These calculated values have been blurred a little, so none is exact.

For migration of the Ga(Zr)–V(Zr) pair in monoclinic zirconium oxide (charge state -5) (remark: The guest and the vacancy have formal charges of one sign, so they may repel, and be kept together only by the definition), we find the approximate HSE06 migration barrier (along [0 1 0]) to be 2.30 eV.
If approximate r2SCAN+rVV10 with HSE06 band edges is used for a rhombohedral RbSmO2(10-14)/orthorhombic CaSnO3(100) heterostructure (remark: 4f levels left out), the resulting valence offset (film less substrate) is about 0.9 eV.
We consider N in place of As at the interface of In0.5Al0.5As on In0.5Ga0.5As(001) (1.44×10¹⁴ per cm²), for which the approximate r²SCAN segregation energy (from the interior of In0.5Al0.5As) is 0.01 eV.
The activation energy of diffusion obtained with approximate r²SCAN for Ga migration by the vacancy mechanism in W (Im-3m, bcc, on W's site, paired with a vacancy of W) is about 5.46 eV.
The approximate HSE06 functional places the binding energy (positive if they attract) (Fermi level at mid-gap) for a Ta–N defect pair (Ta(Hf)–N(i)) in monoclinic hafnium dioxide (remark: Ta_Hf–N_i can rearrange into a lower defect; N_i can rearrange into a lower defect) at 0.68 eV.
In the case of C migration by the vacancy mechanism in La2O3 (P-3m1, hexagonal, on O's site, paired with a vacancy of O, charge 0), the migration barrier (within the (0 0 1) plane) from approximate r²SCAN is 1.2 eV.
Approximate HSE06 predicts the segregation energy (from the interior of Ge) for Ga substituting for Ge or Si at the interface of Ge grown on Si0.25Ge0.75(001) (1.59×10¹⁴ per cm²) (remark: the alloy is an ordered stand-in) to be about 0.08 eV.
This section concerns a Si–vacancy defect pair (Si(B)–V(N)) in c-boron nitride (remark: v_N can rearrange into a lower defect), whose binding energy (positive if they attract) (Si_B(+1) + v_N(-1) → Si_B–v_N(0)) in approximate r²SCAN is about 4.41 eV.
